Calculated results with some random noise added

approximate HSE06 predicts that a pair made of a substitutional niobium impurity at the hafnium site and fluorine at an interstitial site (Nb(Hf)–F(i)) in monoclinic HfO2 (remark: Nb_Hf–F_i can rearrange into a lower defect) has a (+/0) charge transition level above the VBM of 1.02 eV.
approximate HSE06 gives a pair made of a substitutional silicon impurity at the aluminum site and a substitutional titanium impurity at the aluminum site (Si(Al)–Ti(Al)) in w-AlN a (2+/+) charge transition level above the VBM of 2.92 eV.
approximate HSE06 gives a pair made of a substitutional gallium impurity at the silicon site and a silicon vacancy (Ga(Si)–V(Si)) in 4H-CSi (remark: Ga_Si–v_Si(0) can rearrange into a lower defect; Ga_Si–v_Si can rearrange into a lower defect; v_Si can rearrange into a lower defect) a binding energy Eb for neutral defects (energy released on pairing) of 0.74 eV.
approximate HSE06 predicts that C on O's site next to Hf on Si's site in alpha-quartz SiO2 (P3221) (remark: C_O–Hf_Si(-1) has rearranged away from the named sites) has a binding energy Eb for C(O)⁻ + Hf(Si)⁰ -> (C(O)-Hf(Si))⁻ (energy released on pairing) of 0.33 eV.